ML estimates for materials that may not exist (not calculations).

When La2Er3Te6 in C2/m, no. 12 is calculated with ML-r²SCAN, the electron-phonon resistivity at 300 K is 40.7 micro-ohm cm.

We ran ML-r2SCAN+rVV10 with HSE06 band edges on InGaSb2(100) [zincblende (110)] on an YScO3(001) substrate and found that its valence band offset (InGaSb2 relative to YScO3) is 3.04 eV.

When actinium oxide iodide (AcOI) in P4/nmm, no. 129 is calculated with ML-G0W0 with spin-orbit coupling, the estimated band gap is 5.53 eV.

We ran ML-HSE06 + SOC on the GaSb0.8125As0.1875/Mg0.625Zn0.375Se heterojunction grown on InP0.9375Sb0.0625(110) (remark: this method failed a lab check) and found that its conduction band offset (Zn0.375Mg0.625Se relative to GaAs0.1875Sb0.8125) is 0.00 eV.

When Fe0.62B0.3Ga0.08 amorphous alloy is calculated with ML-r²SCAN (remark: a learned potential made the glass), the mass density (ρ) is 7.18 g/cm^3.

When V(110) on Ga2O3(0001) (corundum structure) is calculated with ML-r2SCAN+rVV10 (remark: this method failed a lab check), the work of interfacial separation per unit area is 2.55 J m⁻².

When Ta4AlC3(0001) on a Li3Sb(111) substrate is calculated with ML-r2SCAN+rVV10 with HSE06 band edges (remark: this method failed a lab check), the Schottky barrier to the conduction band is 0.13 eV.

When Pd and La on each other's sites in LaMgPd in P-62m (charge: 0) is calculated with ML-r²SCAN, the site-exchange energy for two neighboring atoms is 2.47 eV.

When amorphous Mg55Ba45 oxynitride with 50% N is calculated with ML-r²SCAN (remark: a learned potential made the glass), the low-frequency dielectric constant is 16.9.

When dysprosium oxymolybdate (Dy2MoO6) in C2/c, no. 15 is calculated with ML-r2SCAN+U, the elastic shear modulus is 58 GPa.

When the Sr0.5Ba0.5TiO3/BaGe0.5Sn0.5O3 heterojunction grown on KTaO3(001) is calculated with an ML model of a dielectric-dependent hybrid + SOC (remark: this method failed a lab check), the valence band offset (Ba0.5Sr0.5TiO3 relative to BaSn0.5Ge0.5O3) is 0.36 eV.

We ran ML-r²SCAN on LiY27B53 in P-6m2, no. 187 and found that its plasma frequency is 2.42 eV.